Estimates from a network trained on simulations for known or invented materials (not first-principles results):

NdSiS3 in R-3, (0001) surface by ML-r²SCAN+rVV10 (remark: 4f levels left out) => ionization potential 6.50 eV
SrMg7Zn21Cd3S32 in C2/c, zinc-on-sulfur antisite defect (Zn_S) by ML-r²SCAN with HSE06 band edges (remark: further charges may be stable) => E(+1/0) - E_VBM 2.11 eV
RuIr2O7 (20-1) in C2/c by ML-r²SCAN+rVV10 => surface formation energy 1.61 J/m^2
SnS(100) on top of cubic C(100), coincidence cell 3 by ML-r²SCAN+rVV10 with HSE06 band edges => band offset VBM(film) − VBM(substrate) 0.35 eV
zircon erbium vanadate (100), from the bulk band edges by ML-r2SCAN (remark: 4f levels left out) => ionization potential 8.09 eV
Zn7Co2O9 in C2/m by ML-HSE06 => predicted electronic band gap 2.26 eV
Sr3Y3SbSi2O14 in P321, bismuth interstitial defect (Bi_i) by an ML model of the study of a defect (r²SCAN, against HSE06's band edges) (remark: further charges may be stable) => mid-gap defect formation energy in the most favourable chemical-potential limit 3.91 eV
amorphous Se74La26 oxide by ML-HSE06 (remark: a learned potential made the glass) => predicted band gap Eg including band-tail states 4.54 eV
MgPdPt2O6 in Cmmm, oxygen-site chlorine (Cl_O) by ML-HSE06 (remark: further charges may be stable) => E(+1/0) - E_VBM 1.62 eV
Au13Al5 in C2/m by ML-r2SCAN => ρ(300 K) 19.9 μΩ-cm
CdZnPb2As4 (210) in Pnma by an ML model of the study of adsorption in HSE06+D4 (starting from r²SCAN's structures) => Cl* adsorption energy ΔE_ads (hybrid DFT, HSE06+D4) -0.70 eV
KMnC4O12 in C2/m by ML-r²SCAN+U (remark: without LO-TO splitting) => ω_max(Γ) 1602 1/cm
Cd3VBS7 in P42/m by ML-HSE06 => predicted electronic band gap 1.34 eV
La12MnGa6Sn3 in I4/mmm by ML-r2SCAN => plasma energy ħω_p 1.71 eV
LiC6 in P4/nbm by ML-PBEsol => ρ(300 K) 4.36 μΩ-cm
Al0.25Ga0.75N/In0.125Al0.3125Ga0.5625N on GaN(0001) by ML-HSE06 with spin–orbit coupling (remark: this method failed a lab check) => band offset CBM(second layer) − CBM(first layer) -0.30 eV
bilayer of NiGa2S4 by ML-r²SCAN+rVV10 (remark: this method failed a lab check) => separation work 0.271 J/m^2
CaMg2As2(10-11)/AgAsS2(001) (Pnma) by ML-r²SCAN+rVV10 (remark: this method failed a lab check) => interface separation energy 0.56 J/m^2
FrCsSb4 in P42/mnm, Tm on Fr's site by ML-HSE06 (remark: further charges may be stable; 4f levels left out) => E(+1/0) - E_VBM 0.89 eV
Al0.0625Ga0.9375As0.375P0.625/In0.8125Ga0.1875P on GaP(001) by ML-HSE06 with spin–orbit coupling (remark: this method failed a lab check) => band offset VBM(first layer) − VBM(second layer) -0.06 eV
V(110) on LiYF4(101) (scheelite structure) by ML-r²SCAN+rVV10 (remark: this method failed a lab check) => work of interfacial separation per unit area 0.77 J/m^2
a-Si-Sr-Y-O-N (cation ratio Si:Sr:Y = 60:28:12, N/(N+O) = 0.18) by ML-r2SCAN (remark: a learned potential made the glass) => energy of formation per atom -2.80 eV/atom
palladium monoselenide (PdSe) in P42/mmc, (101) facet, from the bulk band edges by ML-HSE06 => ionization potential 6.05 eV
Al3Ga3Ni2Rh4 in Pm by ML-r2SCAN => predicted electronic band gap 0.00 eV